Predictions of a model fitted to DFT for real and hypothetical materials (not first-principles results):

When a selenium monovacancy (V_Se) in Ag2SnCaSeS3 (Cm) (in the growth that favours it most) is calculated with ML-r2SCAN with HSE06 band edges (remark: further charges may be stable), the formation energy for EF in the middle of the band gap is 1.49 eV. When a zinc monovacancy (V_Zn) in CaZn2As2 (Pnma) (in the growth that favours it most) is calculated with ML-r2SCAN with HSE06 band edges (remark: further charges may be stable), the formation energy for EF in the middle of the band gap is -0.23 eV. When C on As's site in Ba2MgAs2 (Cmc21) (in the growth that favours it most) is calculated with ML-r2SCAN+rVV10 with HSE06 band edges (remark: further charges may be stable), the formation energy for EF in the middle of the band gap is 2.39 eV. When tin-site calcium (Ca_Sn) in Sn(SeO3)2 (P2_1/c) (in the growth that favours it most) is calculated with ML-r2SCAN with HSE06 band edges (remark: further charges may be stable), the formation energy for EF in the middle of the band gap is 2.06 eV. We ran ML-r2SCAN with HSE06 band edges on zirconium-site bismuth (Bi_Zr) in Zr3GeO8 (I-42m) (in the growth that favours it most) (remark: further charges may be stable) and found that its formation energy for EF in the middle of the band gap is 0.57 eV. We ran ML-r2SCAN with HSE06 band edges on bismuth-site tin (Sn_Bi) in Ba2BiSbO6 (R-3) (in the growth that favours it most) (remark: further charges may be stable) and found that its formation energy for EF in the middle of the band gap is 0.32 eV. We ran ML-r2SCAN with HSE06 band edges on O on S's site in CdS (F-43m) (in the growth that favours it most) (remark: further charges may be stable) and found that its formation energy for EF in the middle of the band gap is 0.63 eV. When silicon-site aluminum (Al_Si) in Ag2ZnSiSe4 (I-4) (in the growth that favours it most) is calculated with ML-r2SCAN with HSE06 band edges (remark: further charges may be stable), the formation energy for EF in the middle of the band gap is 0.11 eV. When a hydrogen interstitial defect (H_i) in Al2Se3 (Cmc2_1) (in the growth that favours it most) is calculated with ML-r2SCAN with HSE06 band edges (remark: further charges may be stable), the formation energy for EF in the middle of the band gap is 1.46 eV. We ran ML-r2SCAN with HSE06 band edges on sulfur-site carbon (C_S) in TiSn15S32 (R-3m) (in the growth that favours it most) (remark: further charges may be stable) and found that its formation energy for EF in the middle of the band gap is 3.68 eV. We ran ML-r2SCAN with HSE06 band edges on oxygen-site fluorine (F_O) in C22H32N2O11 (P1) (in the growth that favours it most) (remark: further charges may be stable) and found that its formation energy for EF in the middle of the band gap is 1.54 eV. When a Mn dopant on an Y site in CsYS2 (#166) (at the chemical potential limit most favorable to the defect) is calculated with ML-r2SCAN+rVV10 with HSE06 band edges (remark: further charges may be stable), the formation energy for EF in the middle of the band gap is 0.88 eV.